A fitted model's guesses for known or invented materials.

Calculations on an isolated Pt solute atom in Hf (hafnium) [P63/mmc, #194] with ML-r²SCAN yield a heat of solution from its element of -1.0 eV.

Calculations on the IrO2(100)/Rh(111) interface with ML-r²SCAN+rVV10 (remark: this method failed a lab check) yield a work of separation of 2.9 J/m².

Calculations on amorphous Se51La49 with ML-r²SCAN+rVV10 (remark: a learned potential made the glass) yield a Young's modulus of 55 GPa.

With ML-r²SCAN, we obtain for a Tl3W/a-HfSiO4 gate stack, interfacial oxygen 2 nm⁻² (remark: a learned potential made the glass) a unrelaxed work of separation of 0.8 J/m².